Estimates for ideal, clean interfaces

According to ML-predicted r²SCAN+rVV10, P63/mcm Zr5Ge3(0001) on Pnma ZrGe(001) has a W_sep of 2.95 J m-2.